Predictions of a model fitted to DFT for possibly hypothetical materials (not simulated directly).

With ML-r²SCAN, we obtain for a neutral vacant Au site (VAu) in BaAuF$_6$ (space group P$\bar{1}$) (gold-rich environment) a formation energy E$_f$ of 6.24 eV. Calculations on a neutral vacant La site (VLa) in La$_3$Au$_3$Sb$_4$ (space group I$\bar{4}$3d) (lanthanum-rich environment) with ML-r²SCAN+rVV10 yield a formation energy E$_f$ of 5.66 eV.